| Formula | Symmetry | Method | Electron band mass [m₀] |
|---|---|---|---|
| Rb₂KAt₃ | P3̄m1 | ML-r²SCAN+rVV10 | 0.28 |
| Na₂CrAs₂H₇ | C2/c | ML-r²SCAN | 1.29 |
| H₁₉C₁₅NO₂ | P1̄ | ML-r²SCAN+rVV10 | 7.4 |
| copper tungsten oxide (Cu₄WO₅) | I4̄2d | ML-r²SCAN | 0.95 |
| Li₆Si₂O₇ | P4̄2₁m | ML-HSE06 with spin-orbit coupling where it matters, over all directions | 0.60 |
| NaBS₂H₆ | P4₂/m | ML-r²SCAN+rVV10 | 0.83 |
| Sr₄SiP₄ | P4̄3n | ML-r²SCAN+rVV10 | 1.15 |
| K3GaH6O19 | P21/c | ML-r²SCAN+rVV10 | 20.1 |
| potassium calcium iodide (K₆CaI₈) | Fm3̄m | ML-r²SCAN | 0.39 |
| C₁₀H₉CuFe₃S₆PSn | P1̄ | ML-r²SCAN+rVV10 | 12.4 |
| sodium lutetium molybdenum oxide (Na₅LuMo₄O₁₆) | I4₁/a | ML-r²SCAN | 4.9 |
| indium aluminum arsenide (In₂AlAs₃) | I4̄m2 | ML-r²SCAN+rVV10 | 0.071 |